Estimates for ideal, clean interfaces

Crystal; Functional; Interface separation energy [J m-2]
Fd-3m YIr2(111) on P6/mmm ScB2(0001); ML-predicted r²SCAN+rVV10; 5.67